{"compound": "Sr3GaAlSi2", "space_group": "Imm2, no. 44", "system": "Si and Al on each other's sites, charge: 0", "method": "ML-DFT (r2SCAN)", "swap energy ΔE_swap for two nearby atoms [eV]": 0.6}
{"compound": "Cd4MgTe5", "space_group": "R3m, no. 160", "system": "Te(Mg) center", "method": "ML-DD-RSH-CAM", "remark": "further charges may be stable", "E(+/0) - E_VBM [eV]": 0.6}